Task: estimate the ML-r2SCAN meta-GGA result for the (331) MnTiCo2 surface in Fm-3m.
Answer: vacuum work function 4.0 eV